Estimates for ideal, clean interfaces

Formula & Theory & Work of separation W_sep [J m-2] \\
\hline
P42/mnm RuO2(110) with a Fd-3m Bi2Ru2O7(100) overlayer & ML-estimated r2SCAN+rVV10 & 1.58 \\